Learned estimates of DFT results for possibly hypothetical materials:

Formula	Theory	Remark	CBO (second layer relative to the first layer) [eV]
GaP0.625Sb0.375/Hg0.25Mg0.75S on GaAs(001)	ML-HSE06 with spin–orbit coupling	this method failed a lab check	-0.56